Neural-network predictions (not calculations)

We ran ML-r2SCAN on AcS2 (P21/c) (at 300 K) and found that its heat-carrier mean free path (median) is 28.4 nm.

We ran ML-r2SCAN on Sr5Al2Si2N8 (P-1) (at T = 300 K) and found that its heat-carrier mean free path (median) is 47 nm.

We ran ML-r2SCAN on Ba3HfPu2O9 (P-3m1) (at T = 300 K) and found that its heat-carrier mean free path (median) is 9.2 nm.

When MgYAgSe3 (P21/m) (at 300 K) is calculated with ML-r2SCAN, the heat-carrier mean free path (median) is 13.2 nm.